ML estimates for materials that may not exist (not first-principles results)

Q: What does ML-r2SCAN meta-GGA give for a single arsenic impurity atom in Zr [P6/mmm, hexagonal]?
A: The impurity solution energy relative to its pure element is -1.54 eV.

Q: What does ML-r2SCAN meta-GGA give for Co2PdPt [P-6m2, hexagonal]?
A: The estimated VBM–CBM gap is 0.00 eV.

Task: estimate the ML-r2SCAN with hybrid band edges result for amorphous GexHf1−xO2 (x = 0.7)/Si (remark: a learned potential made the glass; this method failed a lab check).
Answer: conduction band offset (Ge0.7Hf0.3O2 relative to Si) 0.85 eV

Q: What does ML-r2SCAN+rVV10 give for La7SbSe5 [Cmcm, orthorhombic]?
A: The formation enthalpy is -1.97 eV per atom.